Calculated results with some random noise added

With approximate HSE06, we obtain for substitutional As next to substitutional Si (As_Ge–Si_Ge) in germanium-I a pairing energy (neutral pair from neutral constituents, energy released on pairing) of -0.48 eV. Calculations on Ti on Ga's site next to interstitial O in β-Ga2O3 (space group C2/m) with approximate HSE06 yield a pairing energy (Ti_Ga• + Oᵢ× → (Ti_Ga-Oᵢ)•, energy released on pairing) of 0.29 eV. With approximate HSE06, we obtain for C on the O site next to Ta on the Hf site (C_O–Ta_Hf) in monoclinic hafnium dioxide (space group P2₁/c) a pairing energy (C_O••• + Ta_Hf• → (C_O-Ta_Hf)••••, energy released on pairing) of -0.89 eV. With approximate HSE06, we obtain for S on the C site next to Sc on the Si site (S_C–Sc_Si) in 4H-silicon carbide (space group P6₃mc) a pairing energy (EF at midgap, energy released on pairing) of 1.45 eV. With approximate HSE06, we obtain for C on the O site next to Zn on the Al site (C_O–Zn_Al) in sapphire (aluminium oxide) a pairing energy (C_O••• + Zn_Al′ → (C_O-Zn_Al)••, energy released on pairing) of 1.97 eV. With approximate HSE06, we obtain for Ga on the Al site next to a missing N atom (Ga_Al–v_N) in wurtzite aluminum nitride a pairing energy (Ga_Al× + v_N× → (Ga_Al-v_N)×, energy released on pairing) of 0.53 eV. Calculations on a C interstitial next to a F interstitial (Cᵢ–Fᵢ) in diamond cubic silicon (space group Fd3̄m) with approximate HSE06 yield a pairing energy (neutral pair from neutral constituents, energy released on pairing) of 1.82 eV. With approximate HSE06, we obtain for C on the Si site next to a missing Si atom (C_Si–v_Si) in α-quartz silicon dioxide (space group P3₂21) (remark: C_Si–v_Si(-4) may not be converged; C_Si–v_Si can rearrange into a lower defect; some electrons of C_Si(-2) may be the host's own; the host may rearrange around C_Si(-2); v_Si(-4) may not be converged) a pairing energy (EF at the CBM, energy released on pairing) of 0.51 eV. Calculations on Hf on the Al site next to Sr on the La site (Hf_Al–Sr_La) in rhombohedral perovskite lanthanum aluminum oxide with approximate HSE06 yield a pairing energy (neutral pair from neutral constituents, energy released on pairing) of 4.72 eV. Calculations on C on P's site next to C on P's site in zinc-blende InP (space group F-43m) with approximate HSE06 yield a pairing energy (EF at the CBM, energy released on pairing) of -0.17 eV. Calculations on B on the Be site next to a missing Be atom (B_Be–v_Be) in wurtzite beryllia with approximate HSE06 yield a pairing energy (B_Be• + v_Be′′ → (B_Be-v_Be)′, energy released on pairing) of 1.4 eV. With approximate HSE06, we obtain for Be on the Ga site next to Ca on the Ga site (Be_Ga–Ca_Ga) in wurtzite gallium(III) nitride a pairing energy (Be_Ga′ + Ca_Ga′ → (Be_Ga-Ca_Ga)′′, energy released on pairing) of -0.4 eV. With approximate HSE06, we obtain for C on the O site next to La on the Zr site (C_O–La_Zr) in HfZrO₄ (HZO) (space group Pc) (an ordered alloy) (remark: the host may rearrange around C_O–La_Zr(+3); the host may rearrange around C_O(+4)) a pairing energy (C_O•••• + La_Zr′ → (C_O-La_Zr)•••, energy released on pairing) of 1.42 eV. Calculations on C on the B site next to C on the B site (C_B–C_B) in BN (boron nitride) (space group F4̄3m) with approximate HSE06 yield a pairing energy (C_B× + C_B• → (C_B-C_B)•, energy released on pairing) of 0.7 eV. With approximate HSE06, we obtain for Hf on Zr's site next to a vacancy of Zr in monoclinic ZrO2 (space group P21/c) (remark: the host may rearrange around Hf_Zr–v_Zr(0); Hf_Zr–v_Zr can rearrange into a lower defect; the host may rearrange around v_Zr(0); v_Zr can rearrange into a lower defect) a pairing energy (neutral pair from neutral constituents, energy released on pairing) of 0.35 eV. With approximate HSE06, we obtain for B on the Si site next to P on the Si site (B_Si–P_Si) in β-silicon nitride a pairing energy (B_Si′ + P_Si′ → (B_Si-P_Si)′′, energy released on pairing) of 0.32 eV. With approximate HSE06, we obtain for a missing O atom next to a H interstitial (v_O–Hᵢ) in anatase titania (space group I4₁/amd) (remark: the atom fills the vacancy) a pairing energy (v_O•• + Hᵢ• + 2 e⁻ → (v_O-Hᵢ)•, energy released on pairing) of 0.7 eV. With approximate HSE06, we obtain for C on the O site next to Mo on the In site (C_O–Mo_In) in bixbyite indium sesquioxide (remark: C_O(+6) may not be converged; a level of C_O–Mo_In may be missing) a pairing energy (EF at midgap, energy released on pairing) of -2.47 eV. With approximate HSE06, we obtain for F on the O site next to a missing O atom (F_O–v_O) in hexagonal lanthanum(III) oxide (space group P3̄m1) a pairing energy (F_O• + v_O× → (F_O-v_O)•, energy released on pairing) of 0.11 eV. Calculations on substitutional N next to substitutional N (N_C–N_C) in diamond (carbon) with approximate HSE06 yield a pairing energy (EF at midgap, energy released on pairing) of 2.62 eV. Calculations on P on the Ge site next to an O interstitial (P_Ge–Oᵢ) in zinc-blende SiGe (an ordered alloy) with approximate HSE06 yield a pairing energy (neutral pair from neutral constituents, energy released on pairing) of 0.17 eV.